Neural-network predictions:

[ML-r2SCAN meta-GGA] Rh2AgTe3 (space group P-3m1): ε″ (interband, 5 eV) = 6.74
[ML-r2SCAN, against HSE06's band edges] aluminium fluoride (AlF3) (space group Cmcm), Co_i: ionization energy of the deepest defect level, measured from the nearer band edge = 3.96 eV